an ML model of a learned potential gives Ge–As–Te glass (19 at.% Ge, 40 at.% As and 41 at.% Te) a density of 5.1 g/cm³.
an ML model of a learned potential gives Ga–As–Sb–Te glass (26 at.% Ga, 6 at.% As, 15 at.% Sb and 53 at.% Te) a density of 5.4 g/cm³.
an ML model of a learned potential predicts that amorphous Si47Ta30Sc17Sr6 oxynitride with 17% N has a density of 4.5 g/cm³.
an ML model of a learned potential predicts that Al-Si-Y-O-N glass (cation ratio Al:Si:Y = 47:41:12, N/(N+O) = 0.25) has a density of 3.1 g/cm³.
an ML model of a learned potential gives amorphous Si58La35Y7 oxide a density of 4.1 g/cm³.
an ML model of a learned potential predicts that Si-Ti-O-N glass (cation ratio Si:Ti = 95:5, N/(N+O) = 0.23) has a density of 2.5 g/cm³.
an ML model of a learned potential gives Si-Al-Y-O-N glass (cation ratio Si:Al:Y = 60:24:16, N/(N+O) = 0.19) a density of 3.1 g/cm³.
an ML model of a learned potential gives amorphous Si58Mg26Sc16 oxynitride with 30% N a density of 2.9 g/cm³.